Estimated by a model fitted to DFT

Within surrogate r2SCAN+rVV10, HfMo$_{2}$(111) grown on NiSb$_{2}$(101) is found to have a work per unit area to separate the interface into two free surfaces of 3.26 J/m^2.
AgAuF$_{4}$(100) grown on BaO(100) was studied in surrogate r2SCAN+rVV10, where its work per unit area to separate the interface into two free surfaces equals 0.95 J/m^2.
Within surrogate r2SCAN+rVV10, YSi(010) grown on Ti$_{2}$O$_{3}$(0001) is found to have a work per unit area to separate the interface into two free surfaces of 2.16 J/m^2.
LaPb$_{3}$(111) grown on WTe$_{2}$(001) was studied in surrogate r2SCAN+rVV10, where its work per unit area to separate the interface into two free surfaces equals 0.63 J/m^2.
PtIn$_{2}$(111) grown on V$_{5}$Si$_{3}$(101) was studied in surrogate r2SCAN+rVV10, where its work per unit area to separate the interface into two free surfaces equals 2.46 J/m^2.
Co(0001) deposited on WSi$_{2}$(101) (molybdenum disilicide structure) was studied in surrogate r2SCAN+rVV10 (remark: this method has passed no lab check, and failed one on pairs that react), where its reversible work per unit area to separate the interface into two free surfaces equals 4.21 J/m^2.
Within surrogate r2SCAN+rVV10, ScPd$_{3}$(110) grown on FeB(001) is found to have a work per unit area to separate the interface into two free surfaces of 3.25 J/m^2.
HoTe(100) grown on AlSb(110) was studied in surrogate r2SCAN+rVV10 (remark: this method failed a lab check: work of separation), where its work per unit area to separate the interface into two free surfaces equals 0.9 J/m^2.
Pm-3m CsAu(110) on P42/nmc ZrO2(001) was studied in surrogate r2SCAN+rVV10, where its work per unit area to separate the interface into two free surfaces equals 0.54 J/m^2.
Within surrogate r2SCAN+rVV10, Ni(111) deposited on Mg-ended KMgF$_{3}$(001) (cubic perovskite structure) (remark: this method failed a lab check: a work of adhesion's change between two substrates) is found to have a reversible work per unit area to separate the interface into two free surfaces of 0.59 J/m^2.
Within surrogate r2SCAN+rVV10, ScGe$_{2}$(010) grown on LaSn$_{3}$(100) is found to have a work per unit area to separate the interface into two free surfaces of 1.76 J/m^2.
Within surrogate r2SCAN+rVV10, Ag(111) grown on HfTe$_{5}$(010) is found to have a work per unit area to separate the interface into two free surfaces of 0.7 J/m^2.